1. BaSr₃Tm₈Se₁₂S₄ [No. 62]: ML-r²SCAN+rVV10 B0 63 GPa
2. NiTiSnS₃ [No. 11]: ML-r²SCAN B0 39.7 GPa
3. Rb4HgS3 [Cc]: ML-r²SCAN+rVV10 B0 17.4 GPa
4. CsK₃Ti₃P₄Pd [No. 156]: ML-r²SCAN B0 33.4 GPa
5. CaNiO₂ [No. 15]: ML-r²SCAN+U B0 148 GPa
6. Na₂PtO₃ [No. 11]: ML-r²SCAN+rVV10 B0 111 GPa
7. Mo₃Se₂S₂₀ [No. 1]: ML-r²SCAN+rVV10 B0 16.7 GPa
8. La₂Mg₆ZnHg₄Pd₅ [No. 12]: ML-r²SCAN B0 73 GPa
9. Nb₃Mo₉Au₆Co₈ [No. 157]: ML-r²SCAN B0 206 GPa
10. LaIr2Si2 [P4/nmm]: ML-r²SCAN B0 178 GPa
11. Sm₃Mn₆AlZn₃Ga₃ [No. 148]: ML-r²SCAN B0 74 GPa
12. FCu6Au12 [Amm2]: ML-r²SCAN B0 148 GPa